Compound & Symmetry & Case & Theory & Remark & Result \\
\hline
monoclinic Sr$_{2}$Mg(ScO$_{3}$)$_{2}$(001) & C2/m, monoclinic & - & ML-r2SCAN+rVV10 & - & ionization energy 3.49 eV \\
crystalline SiAlN$_{2}$ in contact with a-HfO$_{2}$, with 7 interfacial O atoms per nm² & - & - & ML-r²SCAN & a learned potential made the glass & rigid work of separation 4.40 J m-2 \\
TaIr3 on Ga2AsP(001) & - & - & ML-r²SCAN & - & interface energy E$_{int}$ 1.16 J m-2 \\
junction between AlAsSb (Sb fraction 0.25) and MgS$_{0.5}$Se$_{0.375}$Te$_{0.125}$, (001) orientation, at the in-plane lattice constant of InP & - & - & ML-HSE06 with spin–orbit coupling & this method failed a lab check & E$_{v}$(AlAs$_{0.75}$Sb$_{0.25}$) - E$_{v}$(MgS$_{0.5}$Se$_{0.375}$Te$_{0.125}$) 1.53 eV \\
cubic Sc$_{3}$ZnN & Pm$\bar{3}$m, cubic & Sc and Zn on each other's sites, charge: 0 & ML-r²SCAN & - & E$_{f}$ (close antisite pair) 4.52 eV \\
K2CuNp3S8 & Cm & - & ML-HSE & - & estimated band-gap energy 1.23 eV \\
trigonal BSbH$_{2}$ & P3m1, trigonal & - & ML-r2SCAN+rVV10 & - & compression modulus 33.5 GPa \\
LaScO3/KTa0.25Sb0.75O3 on LaScO3(001) & - & - & an ML model of a dielectric-dependent hybrid with spin–orbit coupling & this method failed a lab check & E$_{c}$(KTa$_{0.25}$Sb$_{0.75}$O$_{3}$) - E$_{c}$(LaScO$_{3}$) -3.83 eV \\
rhombohedral Sc$_{6}$In$_{12}$Cu$_{4}$Ag$_{2}$Rh & R3, rhombohedral & - & ML-r²SCAN & - & electron-phonon resistivity at 300 K 33.9 μΩ·cm \\
monoclinic TlTi$_{8}$Au$_{14}$S$_{2}$ & P2/m, monoclinic & - & ML-r²SCAN & - & estimated band-gap energy 0.00 eV \\
BaSrSeO6 & P312 & Ba vacancy, in the growth that favours it most & ML-r2SCAN with HSE06 band edges & further charges may be stable & formation energy with the Fermi level at midgap 2.76 eV \\
rhombohedral SrZnCo$_{3}$Mo$_{2}$F$_{18}$ & R$\bar{3}$m, rhombohedral & - & ML-r2SCAN+U & - & electron effective mass 16.6 m0 \\
Co1 Mg2 O6 W1 & P1 & (01-1) surface, from the bulk band edges & ML-r2SCAN+U & - & ionization energy 6.40 eV \\
glassy Al$_{17}$P$_{18}$Se$_{65}$ & - & - & ML-r2SCAN+rVV10 & a learned potential made the glass & E-modulus 20.5 GPa \\
amorphous As9Sn17Te50Se24 & - & - & ML-HSE & a learned potential made the glass & estimated bandgap without tail states 1.31 eV \\
monoclinic MnVSe$_{2}$ & C2/m, monoclinic & - & ML-r²SCAN & - & shear modulus G 37.9 GPa \\